* Gd$_{2}$TiTe$_{4}$ (C2/m): ML-r²SCAN+rVV10 rms Fermi velocity ⟨v_F²⟩^(1/2) 2.03 ×10⁵ m/s
* Sr$_{4}$MgPd (C2/m): ML-r²SCAN rms Fermi velocity ⟨v_F²⟩^(1/2) 3.91 ×10⁵ m/s
* Mg$_{2}$AgZn$_{3}$Ir$_{4}$ (P$\bar{4}$m2): ML-r²SCAN rms Fermi velocity ⟨v_F²⟩^(1/2) 4.64 ×10⁵ m/s
* Mn7Fe (Fm-3m): ML-r²SCAN rms Fermi velocity ⟨v_F²⟩^(1/2) 3.32 ×10⁵ m/s
* Ca$_{12}$Ni$_{5}$Rh$_{5}$Au$_{2}$ (I4/m): ML-r²SCAN rms Fermi velocity ⟨v_F²⟩^(1/2) 3.16 ×10⁵ m/s
* NiZn$_{3}$ (Pmmn): ML-r²SCAN rms Fermi velocity ⟨v_F²⟩^(1/2) 8.0 ×10⁵ m/s
* MgCo$_{2}$Au (P4mm): ML-r²SCAN rms Fermi velocity ⟨v_F²⟩^(1/2) 5.79 ×10⁵ m/s
* Y$_{3}$RuGa$_{3}$Sn$_{2}$ (P$\bar{6}$2m): ML-r²SCAN rms Fermi velocity ⟨v_F²⟩^(1/2) 3.75 ×10⁵ m/s
* Sr$_{10}$Ca$_{3}$Cd$_{3}$Ag$_{4}$Rh$_{4}$ (Pm$\bar{3}$m): ML-r²SCAN rms Fermi velocity ⟨v_F²⟩^(1/2) 3.66 ×10⁵ m/s
* CoTc$_{2}$Ge$_{4}$ (C2/m): ML-r²SCAN rms Fermi velocity ⟨v_F²⟩^(1/2) 2.70 ×10⁵ m/s
* TiTaIn$_{2}$ (P4/mmm): ML-r²SCAN rms Fermi velocity ⟨v_F²⟩^(1/2) 4.96 ×10⁵ m/s
* Zr$_{4}$Ti$_{5}$Al$_{3}$V$_{8}$Mo (P3m1): ML-r²SCAN rms Fermi velocity ⟨v_F²⟩^(1/2) 1.50 ×10⁵ m/s
* Zr3Ga4 (I4/mmm): ML-r²SCAN rms Fermi velocity ⟨v_F²⟩^(1/2) 4.77 ×10⁵ m/s
* Ba2Pd2Si (R-3m): ML-r²SCAN+rVV10 rms Fermi velocity ⟨v_F²⟩^(1/2) 5.15 ×10⁵ m/s
* SrMgIn$_{2}$ (Pnma): ML-r²SCAN rms Fermi velocity ⟨v_F²⟩^(1/2) 4.92 ×10⁵ m/s
* Mn$_{5}$Ag$_{2}$Sb (I4/mcm): ML-r²SCAN rms Fermi velocity ⟨v_F²⟩^(1/2) 2.84 ×10⁵ m/s
* PAu$_{2}$Zn (Pnma): ML-r²SCAN rms Fermi velocity ⟨v_F²⟩^(1/2) 6.62 ×10⁵ m/s
* AlTi$_{2}$Fe$_{9}$ (R$\bar{3}$m): ML-r²SCAN rms Fermi velocity ⟨v_F²⟩^(1/2) 3.38 ×10⁵ m/s
* FeIr$_{3}$Ga$_{2}$ (P4/mmm): ML-r²SCAN rms Fermi velocity ⟨v_F²⟩^(1/2) 5.64 ×10⁵ m/s
* Nb3SeAs3 (P63/m): ML-r²SCAN rms Fermi velocity ⟨v_F²⟩^(1/2) 2.71 ×10⁵ m/s
* NdMnIrSi2 (P4/nmm): ML-r²SCAN rms Fermi velocity ⟨v_F²⟩^(1/2) 2.97 ×10⁵ m/s
* Ca$_{8}$Mg$_{2}$Sb$_{5}$ (Cmcm): ML-r²SCAN rms Fermi velocity ⟨v_F²⟩^(1/2) 2.56 ×10⁵ m/s
* CaNiMgGa$_{2}$ (Pmn2$_{1}$): ML-r²SCAN rms Fermi velocity ⟨v_F²⟩^(1/2) 5.52 ×10⁵ m/s
* Y$_{3}$IrPd$_{2}$Cu$_{3}$ (P$\bar{6}$2m): ML-r²SCAN rms Fermi velocity ⟨v_F²⟩^(1/2) 4.56 ×10⁵ m/s
* Ba2Sr7Ca3 (P2/m): ML-r²SCAN rms Fermi velocity ⟨v_F²⟩^(1/2) 2.16 ×10⁵ m/s
* WMnAgIr (Pmmm): ML-r²SCAN rms Fermi velocity ⟨v_F²⟩^(1/2) 4.39 ×10⁵ m/s
* TiTaAl$_{2}$ (P4/mmm): ML-r²SCAN rms Fermi velocity ⟨v_F²⟩^(1/2) 5.74 ×10⁵ m/s
* Zr$_{3}$Ta$_{8}$ (P6$_{4}$22): ML-r²SCAN rms Fermi velocity ⟨v_F²⟩^(1/2) 2.16 ×10⁵ m/s
* Y$_{2}$Mn$_{24}$Ga$_{6}$SnPd$_{8}$ (Pmmm): ML-r²SCAN rms Fermi velocity ⟨v_F²⟩^(1/2) 2.17 ×10⁵ m/s
* V3CoBe3B2 (P-62m): ML-r²SCAN rms Fermi velocity ⟨v_F²⟩^(1/2) 2.13 ×10⁵ m/s
* Y$_{6}$Zr$_{2}$Ta$_{6}$B$_{6}$Ir$_{3}$ (Immm): ML-r²SCAN rms Fermi velocity ⟨v_F²⟩^(1/2) 2.81 ×10⁵ m/s
* La$_{6}$RuAg$_{5}$ (Cmmm): ML-r²SCAN rms Fermi velocity ⟨v_F²⟩^(1/2) 3.67 ×10⁵ m/s